According to ML-r²SCAN+rVV10, Na6Tl5Ir5Pb4Cl18O12 (Cmm2) has an electron effective mass of 2.72 m_e.
At the ML-r²SCAN+U level, EuBa2V2O8 (R-3) shows an electron effective mass of 2.56 m_e.
At the ML-r²SCAN+rVV10 level, K2MgP2 (Cmcm) shows an electron effective mass of 0.72 m_e.
At the ML-r²SCAN+U level, NaFe2Al3Si2O10(OH)2 (P1) shows an electron effective mass of 0.57 m_e.
According to ML-r²SCAN+U, Mn4SnO8 (C2/m) has an electron effective mass of 1.89 m_e.
At the ML-r²SCAN+U level, Ti3Zn2PoWBr3O9 (C2/c) shows an electron effective mass of 2.9 m_e.
At the ML-DFT (r2SCAN) level, TlCdZrF7 (Cmcm) shows an electron effective mass of 1.07 m_e.
At the ML-DFT (r2SCAN) level, Fr2RbBiF6 (P2_1/c) shows an electron effective mass of 1.59 m_e.